Within ML-r2SCAN+rVV10, amorphous W83Hf17 oxide (remark: a learned potential made the glass) is found to have an energy of formation from the elements of -2.44 eV/atom.

amorphous Al10Te90 was studied in ML-r2SCAN+rVV10 (remark: a learned potential made the glass), where its energy of formation from the elements equals 0.01 eV/atom.